Estimates for ideal, clean interfaces

Q: What does surrogate r2SCAN+rVV10 give for CdZnTe₂(100) [zincblende (110)] deposited on La₂Hf₂O₇(110)?
A: The separation work is 0.43 J/m2.

Task: estimate the surrogate r2SCAN+rVV10 result for Se(10-10) deposited on CaPtF₆(11-20).
Answer: separation work 0.41 J/m2